Surrogate-model predictions

crystal; method; remark; work of interfacial separation [J/m^2]
hexagonal C(0001) on top of Sr2Si(100); surrogate r2SCAN+rVV10; this method failed a lab check: work of separation; 0.62
cubic ZnS(110) on top of GeSb2Te4(0001); surrogate r2SCAN+rVV10; -; 0.27
Au(111) on top of SrZnO2(001); surrogate r2SCAN+rVV10; this method failed a lab check: work of separation; 1.13
Sn(101) on top of ScNi2(100); surrogate r2SCAN+rVV10; -; 2.87
MgGeP2(100) on top of CuAlS2(101); surrogate r2SCAN+rVV10; -; 0.69
W2C(010) on top of Ni(110); surrogate r2SCAN+rVV10; -; 4.53
β-Co(111) on top of NaBiO3(0001); surrogate r2SCAN+rVV10; this method failed a lab check: work of separation; 3.65
BeTe(110) on top of ZnAl2O4(110); surrogate r2SCAN+rVV10; -; 1.59